Approximate values from a learned model for possibly hypothetical materials (not first-principles results).

When MnTlF4 in C2/c (at 300 kelvin) is calculated with ML-r²SCAN+U, the median phonon MFP for thermal transport is 1.30 nm.
We ran ML-r²SCAN+rVV10 on BaRa2SnSe4 in P2/m (at 300 K) and found that its median phonon MFP for thermal transport is 6.7 nm.
When ZnIn2Se2S2 in C2 (at 300 K) is calculated with ML-r²SCAN+rVV10, the median phonon MFP for thermal transport is 91 nm.
When VFr3OF5 in P2 (at 300 kelvin) is calculated with ML-r²SCAN+U, the median phonon MFP for thermal transport is 7.3 nm.
We ran ML-r2SCAN meta-GGA on InSeS in P-1 (at 300 kelvin) and found that its median phonon MFP for thermal transport is 22.1 nm.
When ZnGa2O3S in Imm2 (at 300 K) is calculated with ML-r²SCAN+rVV10, the median phonon MFP for thermal transport is 131 nm.
When NiIrF6 in R-3 (at 300 K) is calculated with ML-r²SCAN+U, the median phonon MFP for thermal transport is 34.9 nm.
When NiAlMnO6 in P-31c (at 300 kelvin) is calculated with ML-r²SCAN+U, the median phonon MFP for thermal transport is 54 nm.
When CdCa5S6 in C2/m (at 300 kelvin) is calculated with ML-r²SCAN+rVV10, the median phonon MFP for thermal transport is 34.7 nm.
When Fe4CdBeO8 in P-1 (at 300 kelvin) is calculated with ML-r2SCAN meta-GGA, the median phonon MFP for thermal transport is 75 nm.
When VP2O7 in P-1 (at 300 kelvin) is calculated with ML-r2SCAN meta-GGA, the median phonon MFP for thermal transport is 20.8 nm.
When Mg2TeS in I-42d (at 300 K) is calculated with ML-r²SCAN+rVV10, the median phonon MFP for thermal transport is 132 nm.